Source of all values: a machine-learned model estimating the named method's output, not calculations or measurements. Some random noise has been added.

Estimated pairing energy for neutral defects (isolated defects minus complex) for Br at the C position next to H at the C position in 4H-carborundum (estimated DFT-HSE06): 3.74 eV.
The predicted E$_{b}$ (energy cost of separating the pair) for neutral pair from neutral constituents for a vacancy of C next to Sn on Si's site in 4H-SiC (P63mc), using estimated DFT-HSE06, is 1.84 eV.
Modelling C on As's site next to Pd on Ga's site in zinc-blende GaAs (F-43m) with estimated DFT-HSE06, one finds that the pair binding energy for neutral defects (positive = bound) is about -0.1 eV.
If estimated DFT-HSE06 is used for the complex formed by a vanadium atom occupying an Al lattice site and a Pt atom occupying an Al lattice site in wurtzite aluminium nitride, the resulting binding energy Eb for neutral defects (isolated defects minus complex) is 1.2 eV.
Note on an Auᵢ-Re(Zn) pair in ZnSe (zinc selenide): binding energy (positive if they attract) (between neutral defects) with estimated DFT-HSE06 is 1.40 eV.
